Ir4InRh6 (space group Cmm2) / ML-r²SCAN / lowest plasmon frequency: 16.8 eV